Estimated by a model fitted to DFT

At the ML-estimated r²SCAN+rVV10 level, Co2Si(001) deposited on ZrSi2(010) shows an interface separation energy of 4.6 J/m². According to ML-estimated r²SCAN+rVV10, SrTa2O6(001) deposited on ZrMo2O8(001) has an interface separation energy of 1 J/m².